Machine-learning estimates for possibly hypothetical materials

compound, functional, remark, work of separation [J m-2]
2L-CrPSe3, ML-r²SCAN+rVV10, this method failed a lab check, 0.29
bilayer CaCl2(H2O)2, ML-r²SCAN+rVV10, this method failed a lab check, 0.41
2L-VOsTe4, ML-r²SCAN+rVV10, this method failed a lab check, 0.37
2L-Sb2S2Se, ML-r²SCAN+rVV10, this method failed a lab check, 0.30
2L-Ni2GaSe3, ML-r²SCAN+rVV10, this method failed a lab check, 0.37
bilayer NbSe4I, ML-r²SCAN+rVV10, this method failed a lab check, 0.27
2L-V2PdSe6, ML-r²SCAN+rVV10, this method failed a lab check, 0.38
bilayer PdTeSe, ML-r²SCAN+rVV10, this method failed a lab check, 0.60